Estimated by a model fitted to DFT

Formula, Space group, System, Theory, Remark, Result
β-Ga2O3, -, complex of Ge substituting for Ga and La replacing a Ga atom, ML-predicted HSE06, shallow levels aren't counted, transition level below conduction band (+2/+1) 3.86 eV
β-Si3N4, P63/m, complex of a P_N substitution and substitutional Sn on the Si sublattice, estimated HSE06, shallow levels aren't counted, charge transition level (+3/+2) below the conduction band minimum 5.39 eV
"crystalline InGaZnO4, with Ga and Zn ordered in rows", -, Be on In's site next to Zr on Ga's site, ML-predicted HSE06, shallow levels aren't counted, transition level below conduction band (+2/+1) 2.87 eV
silicon, -, As_Si-F_Si pair, ML-estimated HSE06, shallow levels aren't counted, transition level below conduction band (+2/+1) 0.85 eV